{"compound": "hexagonal Ag-Hg compound Ag3Hg", "space_group": "P63/mmc", "system": "(10-13) face", "method": "ML-DFT-r2SCAN", "surface energy σ [J/m2]": 0.79}
{"compound": "tetragonal Ca2AlSi2 (calcium aluminum silicide)", "space_group": "P4/mbm", "system": "(100) face", "method": "ML-DFT-r2SCAN", "surface energy σ [J/m2]": 0.90}
{"compound": "orthorhombic PdGe (palladium germanide)", "space_group": "Pnma", "system": "(102) face", "method": "ML-r2SCAN+rVV10", "surface energy σ [J/m2]": 1.37}
{"compound": "cubic Y-Au-Zn compound YAu2Zn", "space_group": "Fm-3m", "system": "(211) face", "method": "ML-DFT-r2SCAN", "surface energy σ [J/m2]": 0.99}
{"compound": "orthorhombic InCu5S2O2", "space_group": "Immm", "system": "(001) face", "method": "ML-DFT-r2SCAN", "surface energy σ [J/m2]": 0.31}
{"compound": "monoclinic MgGaSnN3 (magnesium gallium tin nitride)", "space_group": "P21", "system": "(201) face", "method": "ML-DFT-r2SCAN", "surface energy σ [J/m2]": 1.76}
{"compound": "tetragonal MgHfZr2C (magnesium hafnium zirconium carbide)", "space_group": "P4/mmm", "system": "(113) face", "method": "ML-DFT-r2SCAN", "surface energy σ [J/m2]": 2.08}
{"compound": "rhombohedral Ca3Nb4O12F2", "space_group": "R-3m", "system": "(01-15) face", "method": "ML-DFT-r2SCAN", "surface energy σ [J/m2]": 1.04}
{"compound": "triclinic Sc2AlRu2Rh2W", "space_group": "P1", "system": "(013) face", "method": "ML-DFT-r2SCAN", "surface energy σ [J/m2]": 2.25}
{"compound": "ErVGa6Sn2", "space_group": "I212121", "system": "(011) surface", "method": "ML-r2SCAN+rVV10", "surface energy σ [J/m2]": 1.06}
{"compound": "monoclinic Hf-Ti-Ru-Pt compound Hf8Ti16Ru21Pt3", "space_group": "Cm", "system": "(001) face", "method": "ML-DFT-r2SCAN", "surface energy σ [J/m2]": 2.42}
{"compound": "Hf6ZnAl", "space_group": "P4/mmm", "system": "(201) surface", "method": "ML-DFT-r2SCAN", "surface energy σ [J/m2]": 2.01}
{"compound": "tetragonal HoTcGe2Ru2C", "space_group": "P4/mmm", "system": "(103) face", "method": "ML-DFT-r2SCAN", "surface energy σ [J/m2]": 1.77}
{"compound": "cubic Hf-Ti-Fe-Co compound HfTiFeCo", "space_group": "F-43m", "system": "(110) face", "method": "ML-DFT-r2SCAN", "surface energy σ [J/m2]": 2.22}
{"compound": "rhombohedral Na3Sc5O8 (sodium scandium oxide)", "space_group": "R-3m", "system": "(01-12) face", "method": "ML-DFT-r2SCAN", "surface energy σ [J/m2]": 0.89}
{"compound": "monoclinic IrAg12Ga5B6O24", "space_group": "C2", "system": "(010) face", "method": "ML-DFT-r2SCAN", "surface energy σ [J/m2]": 0.87}
{"compound": "tetragonal KAgPrTaO5", "space_group": "P4/nmm", "system": "(001) face", "method": "ML-DFT-r2SCAN", "surface energy σ [J/m2]": 0.55}
{"compound": "tetragonal W-Zr compound WZr", "space_group": "P4/nmm", "system": "(001) face", "method": "ML-DFT-r2SCAN", "surface energy σ [J/m2]": 1.27}
{"compound": "monoclinic FrCrP2S7", "space_group": "C2", "system": "(210) face", "method": "ML-r2SCAN+rVV10", "surface energy σ [J/m2]": 0.30}
{"compound": "tetragonal Sr-Zn-Sn compound SrZn2Sn2", "space_group": "P4/nmm", "system": "(001) face", "method": "ML-DFT-r2SCAN", "surface energy σ [J/m2]": 0.72}
{"compound": "monoclinic CsRbZn2P2 (cesium rubidium zinc phosphide)", "space_group": "P21/m", "system": "(20-1) face", "method": "ML-DFT-r2SCAN", "surface energy σ [J/m2]": 0.36}
{"compound": "LiYCd2S4", "space_group": "P-3m1", "system": "(11-20) surface", "method": "ML-r2SCAN+rVV10", "surface energy σ [J/m2]": 0.71}
{"compound": "rhombohedral Mo-Pd compound Mo4Pd", "space_group": "R-3m", "system": "(0001) face", "method": "ML-DFT-r2SCAN", "surface energy σ [J/m2]": 1.86}
{"compound": "monoclinic YLaO3 (yttrium lanthanum oxide)", "space_group": "P21/m", "system": "(010) face", "method": "ML-DFT-r2SCAN", "surface energy σ [J/m2]": 0.90}
{"compound": "orthorhombic Hf3P (hafnium phosphide)", "space_group": "Cmcm", "system": "(021) face", "method": "ML-DFT-r2SCAN", "surface energy σ [J/m2]": 2.13}
{"compound": "triclinic Sc17Ir6MoO36 (scandium iridium molybdenum oxide)", "space_group": "P1", "system": "(2-11) face", "method": "ML-DFT-r2SCAN", "surface energy σ [J/m2]": 1.43}
{"compound": "trigonal Rb3P5O14", "space_group": "P31m", "system": "(10-10) face", "method": "ML-DFT-r2SCAN", "surface energy σ [J/m2]": 0.39}
{"compound": "orthorhombic Ba3Pd4Ge4 (barium palladium germanide)", "space_group": "Immm", "system": "(010) face", "method": "ML-DFT-r2SCAN", "surface energy σ [J/m2]": 0.78}
{"compound": "triclinic Cs12Rb6Br8Cl4O3", "space_group": "P-1", "system": "(011) face", "method": "ML-r2SCAN+rVV10", "surface energy σ [J/m2]": 0.22}
{"compound": "La2Sc2Ge2C", "space_group": "I4/mmm", "system": "(101) surface", "method": "ML-DFT-r2SCAN", "surface energy σ [J/m2]": 1.27}
{"compound": "V3Si", "space_group": "P42/n", "system": "(201) surface", "method": "ML-DFT-r2SCAN", "surface energy σ [J/m2]": 2.62}
{"compound": "Sr5Ni2Sb", "space_group": "I4/mcm", "system": "(105) surface", "method": "ML-DFT-r2SCAN", "surface energy σ [J/m2]": 0.52}